Estimated by a model fitted to DFT

compound	theory	remark	work of separation [J/m²]
film of orthorhombic Pd₇Se₄(100) on rhombohedral Ga₂O₃(011̄2)	ML-r²SCAN+rVV10	this method failed a lab check: work of separation	1.16
film of orthorhombic Ni₂Si(001) on tetragonal RuO₂(100)	ML-r²SCAN+rVV10	-	2.89
Fm-3m NaCl(110) on P42/nmc HfO2(001)	ML-r²SCAN+rVV10	-	0.44
film of K(110) on ilmenite-structured MgTiO₃(101̄4)	ML-r²SCAN+rVV10	this method failed a lab check: a work of adhesion's change between two substrates	0.67
film of hexagonal TiB₂(0001) on hexagonal NiAs(101̄1)	ML-r²SCAN+rVV10	-	4.72
film of La(001) on wurtzite-structured ZnO(112̄0)	ML-r²SCAN+rVV10	this method failed a lab check: a work of adhesion's change between two substrates	2.29
film of hexagonal Ti(0001) on rhombohedral PdCoO₂(0001)	ML-r²SCAN+rVV10	-	7.82
film of cubic ZrRu(110) on cubic ScPtSb(110)	ML-r²SCAN+rVV10	this method failed a lab check: work of separation	3.38